GdGa<sub>3</sub>Si<sub>3</sub>GePd<sub>20</sub> (P4/mmm) by ML-PBEsol -> predicted bandgap energy 0.00 eV
CaNb15C8 (Cm) by ML-r2SCAN -> predicted bandgap energy 0.00 eV
Sr-Cd-Zn compound Sr<sub>2</sub>Cd<sub>3</sub>Zn (Fmmm) by ML-r2SCAN -> predicted bandgap energy 0.00 eV
Rb<sub>2</sub>Zn<sub>3</sub>MoSeO<sub>9</sub> (P2<sub>1</sub>) by ML-r2SCAN -> predicted bandgap energy 3.85 eV
La-Ru-In compound La<sub>3</sub>RuIn (P1) by ML-r2SCAN -> predicted bandgap energy 0.00 eV
manganese tungsten carbide Mn<sub>3</sub>WC<sub>4</sub> (Immm) by ML-r2SCAN -> predicted bandgap energy 0.00 eV
CuGaSiP<sub>3</sub> (I-42d) by ML-r2SCAN+rVV10 -> predicted bandgap energy 0.00 eV
Ba2HgC (R-3m) by ML-r2SCAN -> predicted bandgap energy 0.05 eV
Hf<sub>15</sub>C<sub>3</sub>S<sub>4</sub>N<sub>8</sub> (P3<sub>2</sub>21) by ML-r2SCAN -> predicted bandgap energy 0.00 eV
scandium palladium aluminum boride Sc<sub>2</sub>Pd<sub>5</sub>AlB<sub>2</sub> (P31m) by ML-r2SCAN -> predicted bandgap energy 0.00 eV
K-Au-Cu compound KAu<sub>11</sub>Cu<sub>20</sub> (P4/mmm) by ML-r2SCAN+rVV10 -> predicted bandgap energy 0.00 eV
Pt2IrO6 (Pnnm) by ML-r2SCAN -> predicted bandgap energy 0.00 eV